Estimated by a model fitted to DFT

Calculations on a cubic ZrB12(110)/tetragonal CoSn2(101) junction with estimated r²SCAN+rVV10 yield a work of separation of 2.4 J/m².
Calculations on a cubic GeTe(100)/triclinic In4Sn3O12(001) junction with estimated r²SCAN+rVV10 yield a work of separation of 1 J/m².
With estimated r²SCAN+rVV10, we obtain for an orthorhombic BaBr2(001)/trigonal BaMg2Bi2(0001) junction a work of separation of 0.7 J/m².
Calculations on the RuAl(110)/O-terminated delafossite-structured PtCoO2(0001) interface with estimated r²SCAN+rVV10 (remark: this method has passed no lab check, and failed one on pairs that react) yield a work of separation of 3.6 J/m².
Calculations on Ibam Ti6Ge5(010) on P4/mmm TiAl(001) with estimated r²SCAN+rVV10 yield a work of separation of 4.1 J/m².
Calculations on Fm-3m YB12(111) on Fm-3m Co2MnGa(111) with estimated r²SCAN+rVV10 yield a work of separation of 5.2 J/m².
Calculations on a marcasite-type NiSb2(110)/face-centered cubic Al(100) junction with estimated r²SCAN+rVV10 yield a work of separation of 2.2 J/m².
With estimated r²SCAN+rVV10, we obtain for a hexagonal SrPd5(0001)/cubic Ca(111) junction a work of separation of 3.5 J/m².
With estimated r²SCAN+rVV10, we obtain for a tetragonal FePt(001)/rhombohedral Y2C(0001) junction a work of separation of 3.5 J/m².
Calculations on a face-centered cubic Pt(100)/body-centered cubic Nb(100) junction with estimated r²SCAN+rVV10 yield a work of separation of 5.6 J/m².
With estimated r²SCAN+rVV10, we obtain for a rhombohedral CdCN2(01-12)/orthorhombic LiB3O5(100) junction a work of separation of 0.8 J/m².
With estimated r²SCAN+rVV10, we obtain for an orthorhombic Au2O3(010)/cubic Bi2Sn2O7(110) junction a work of separation of 1.4 J/m².
Calculations on a CsCl-type YAg(110)/cubic TaC(100) junction with estimated r²SCAN+rVV10 yield a work of separation of 2.2 J/m².
With estimated r²SCAN+rVV10, we obtain for a hexagonal CuS(0001)/tetragonal CoSn2(101) junction a work of separation of 1.2 J/m².
With estimated r²SCAN+rVV10, we obtain for a cubic RuSe2(100)/rhombohedral KSmS2(10-14) junction a work of separation of 0.7 J/m².
Calculations on a MAX-phase Ti2GaN(0001)/tetragonal CuAl2(101) junction with estimated r²SCAN+rVV10 yield a work of separation of 3.9 J/m².
With estimated r²SCAN+rVV10, we obtain for a cubic ErSb(100)/cubic SrTl(110) junction a work of separation of 1 J/m².
With estimated r²SCAN+rVV10, we obtain for a rhombohedral Ti2O3(0001)/3C-Ag(111) junction a work of separation of 1.8 J/m².
Calculations on the Li(110)/TaN(11−20) (ε-TaN type) interface with estimated r²SCAN+rVV10 (remark: this method has passed no lab check, and failed one on pairs that react) yield a work of separation of 2.2 J/m².
Calculations on a trigonal TiSe2(0001)/A15 Cr3Si(111) junction with estimated r²SCAN+rVV10 yield a work of separation of 2.4 J/m².
With estimated r²SCAN+rVV10, we obtain for a CsCl-type ErMg(100)/B1 LiF(100) junction (remark: this method failed a lab check: work of separation) a work of separation of 0.5 J/m².
With estimated r²SCAN+rVV10, we obtain for a hexagonal close-packed Os(10-11)/orthorhombic YCuS2(100) junction (remark: this method failed a lab check: work of separation) a work of separation of 2.1 J/m².
Calculations on a cubic Laves phase PrMg2(111)/hexagonal C(0001) junction with estimated r²SCAN+rVV10 yield a work of separation of 0.8 J/m².
With estimated r²SCAN+rVV10, we obtain for a face-centered cubic Rh(100)/orthorhombic LaOS(201) junction (remark: this method failed a lab check: work of separation) a work of separation of 2 J/m².
Calculations on a hexagonal Co(10-10)/orthorhombic LaInO3(110) junction with estimated r²SCAN+rVV10 (remark: this method failed a lab check: work of separation) yield a work of separation of 1.7 J/m².
Calculations on a hexagonal Sr(10-10)/M'-type GdTaO4(11-1) junction with estimated r²SCAN+rVV10 (remark: this method failed a lab check: work of separation) yield a work of separation of 1.1 J/m².
With estimated r²SCAN+rVV10, we obtain for a rhombohedral InF3(01-12)/orthorhombic BaSiN2(010) junction a work of separation of 0.8 J/m².
Calculations on a hexagonal NbN(10-10)/monoclinic Nb6C5(11-1) junction with estimated r²SCAN+rVV10 yield a work of separation of 2.6 J/m².
Calculations on an orthorhombic Cu3Sn(001)/hexagonal ZrNi3(10-10) junction with estimated r²SCAN+rVV10 yield a work of separation of 3.5 J/m².
Calculations on the Zn(0001)/rock salt-structured LiF(110) interface with estimated r²SCAN+rVV10 (remark: this method failed a lab check: a work of adhesion's change between two substrates) yield a work of separation of 0.5 J/m².
With estimated r²SCAN+rVV10, we obtain for a tetragonal Nb5Si3(101)/P-Ti3AlC(111) junction a work of separation of 4.5 J/m².
With estimated r²SCAN+rVV10, we obtain for Sr(111) on SrF2(111) (fluorite structure) (remark: this method failed a lab check: a work of adhesion's change between two substrates) a work of separation of 0.5 J/m².